ML estimates for real and hypothetical materials.

| Formula | Symmetry | Theory | Remark | Highest phonon wavenumber at q = 0 (without LO–TO splitting) [cm-1] |
|---|---|---|---|---|
| Tl2MnSnSe4 | I-42m, No. 121 | ML-r²SCANh | without LO-TO splitting | 250 |
| FeNbO4 (iron(III) niobate) | P2_1/c, No. 14 | ML-r²SCAN | without LO-TO splitting | 827 |
| K2BaS12O12 | P2/c | ML-r²SCAN | without LO-TO splitting | 1183 |
| Nb3Se3S | P6_3/m, No. 176 | ML-r²SCAN | without LO-TO splitting | 361 |
| K3NaBe2F8 | P-3m1, No. 164 | ML-r²SCAN | without LO-TO splitting | 908 |
| Ba2Sc2O5 | P4/mmm | ML-r²SCAN+U | without LO-TO splitting | 736 |
| Fe4TeSe3 | Pmn2_1, No. 31 | ML-r²SCAN+rVV10 | without LO-TO splitting | 259 |
| MgPd2 | Pnma, No. 62 | ML-r²SCAN | without LO-TO splitting | 277 |
| La2SrTiO6 | P2_1/c, No. 14 | ML-r²SCAN | without LO-TO splitting | 667 |
| MnRuAl2 | P4/mmm, No. 123 | ML-r²SCAN | without LO-TO splitting | 366 |
| Mg5FeP12O36 | P-1 | ML-r²SCAN | without LO-TO splitting | 1348 |
| ZrW2O8 | P213 | ML-r²SCAN | without LO-TO splitting | 1055 |